Calculated results with some random noise added

crystal  symmetry  system  method  remark  result
wurtzite GaN  -  C_N-Li_Ga pair  approximate HSE06  C_N–Li_Ga(+3) can rearrange into a lower defect; C_N–Li_Ga can rearrange into a lower defect; the host may rearrange around C_N(+3)  energy released by the reaction C_N(+3) + Li_Ga(0) → C_N–Li_Ga(+3) 5.93 eV
zinc-blende GaAs  F-43m  S_As-Zn_Ga complex  approximate HSE06  -  pair binding energy (S_As(+1) + Zn_Ga(-1) → S_As–Zn_Ga(0)) 0.53 eV
α-quartz SiO2  -  O vacancy as a nearest neighbour of F on the O sublattice  approximate HSE06  F_O–v_O(+3) may not be converged  energy released by the reaction F_O(+1) + v_O(+2) → F_O–v_O(+3) -0.89 eV
diamond cubic Si  -  C on Si's site next to interstitial Li  approximate HSE06  -  binding energy (positive if they attract) (Fermi level at the conduction band's bottom) 0.05 eV
baddeleyite-type HfO2  -  Lu on Hf's site next to Mg on Hf's site  approximate HSE06  the host may rearrange around Lu_Hf–Mg_Hf(0)  charge-neutral pair binding energy 1.01 eV
4H-SiC  -  1NN complex of Sc substituting for Si with Al substituting for Si  approximate HSE06  -  complex binding energy, Al_Si(-1) + Sc_Si(-1) → Al_Si–Sc_Si(-2) -0.83 eV
β-Ga2O3  -  one Si atom in place of a host Ga atom adjacent to C on the O sublattice  approximate HSE06  C_O–Si_Ga(+5) may not be converged  binding energy (attraction positive) for C_O(+4) + Si_Ga(+1) → C_O–Si_Ga(+5) -0.89 eV
cubic InP  F-43m  Cd on In's site next to S on P's site  approximate HSE06  -  pair binding energy (Cd_In(-1) + S_P(+1) → Cd_In–S_P(0)) 0.39 eV
diamond (C)  -  Al_C substitutional defect with H at an interstitial site as its nearest neighbour  approximate HSE06  -  binding energy (positive if they attract) (between neutral defects) 3.43 eV
bixbyite In2O3  -  interstitial fluorine next to a H_i interstitial  approximate HSE06  F_i can rearrange into a lower defect  pair binding energy at total charge +1 0.03 eV
monoclinic ZrO2  -  Sc on the Zr sublattice next to Ti occupying one Zr site  approximate HSE06  -  fixed-charge binding energy for Sc_Zr(-1) + Ti_Zr(-1) → Sc_Zr–Ti_Zr(-2) -0.08 eV
B4 ZnO  -  nearest-neighbor pair of a hydrogen atom at an interstitial site and lithium in place of one zinc atom  approximate HSE06  Li_Zn probably holds its hole too weakly here  binding energy with the Fermi level at mid-gap 1.31 eV
zircon-type ZrSiO4  -  substitutional F on the O site next to P substituting for Si  approximate HSE06  -  binding energy (positive if they attract) (between neutral defects) 3.12 eV